| Compound | Space group | Functional | Result |
|---|---|---|---|
| CaMnHgO₄ | Imma, orthorhombic | ML-r2SCAN+U | Debye temperature ΘD based on the mean phonon frequency ⟨ω⟩ 635 K |
| C₁₂H₁₈Au₂CuN₆ | P2₁, monoclinic | ML-r2SCAN+rVV10 | heat of formation with spin-orbit effects included -0.01 eV per atom |